Estimated by a model fitted to DFT

{"compound": "Pm-3m RuAl(110) on P63/mmc SrAgP(10-10)", "method": "estimated r²SCAN+rVV10", "remark": "this method failed a lab check: work of separation", "W_sep [J m-2]": 1.68}
{"compound": "HfTe5(010)/HgF2(111)", "method": "estimated r²SCAN+rVV10", "remark": "this method failed a lab check: work of separation", "W_sep [J m-2]": 0.44}
{"compound": "Fm-3m Rb2SnCl6(110) on Pca21 ZrO2(110)", "method": "estimated r²SCAN+rVV10", "W_sep [J m-2]": 0.43}
{"compound": "K(111)/PbS(111)", "method": "estimated r²SCAN+rVV10", "remark": "this method failed a lab check: work of separation", "W_sep [J m-2]": 0.95}
{"compound": "Ni(111)/Ta2C(0001)", "method": "estimated r²SCAN+rVV10", "W_sep [J m-2]": 5.53}
{"compound": "RuAl(110)/Ni2Si(001)", "method": "estimated r²SCAN+rVV10", "W_sep [J m-2]": 4.2}
{"compound": "In(110)/NbB(010)", "method": "estimated r²SCAN+rVV10", "W_sep [J m-2]": 3.47}
{"compound": "Li(110)/SrTl(110)", "method": "estimated r²SCAN+rVV10", "W_sep [J m-2]": 1.13}
{"compound": "TaSb2(10-1)/CsGeI3(11-20)", "method": "estimated r²SCAN+rVV10", "remark": "this method failed a lab check: work of separation", "W_sep [J m-2]": 0.34}
{"compound": "Ni3Sn4(100)/Sr2NI(0001)", "method": "estimated r²SCAN+rVV10", "remark": "this method failed a lab check: work of separation", "W_sep [J m-2]": 0.63}
{"compound": "FePt(100)/SnSe2(0001)", "method": "estimated r²SCAN+rVV10", "remark": "this method failed a lab check: work of separation", "W_sep [J m-2]": 2.29}
{"compound": "Fm-3m NdSe(100) on Im-3m Na(111)", "method": "estimated r²SCAN+rVV10", "W_sep [J m-2]": 0.51}
{"compound": "Co2B(101)/LaTe(100)", "method": "estimated r²SCAN+rVV10", "W_sep [J m-2]": 2.23}
{"compound": "TiSi2(021) (Cmcm)/CaWO4(112)", "method": "estimated r²SCAN+rVV10", "remark": "this method failed a lab check: work of separation", "W_sep [J m-2]": 0.68}
{"compound": "Pd3Te2(110)/SrUO4(01-12)", "method": "estimated r²SCAN+rVV10", "remark": "this method failed a lab check: work of separation", "W_sep [J m-2]": 0.63}
{"compound": "ErSb(100)/AgGaSe2(101)", "method": "estimated r²SCAN+rVV10", "remark": "this method failed a lab check: work of separation", "W_sep [J m-2]": 0.77}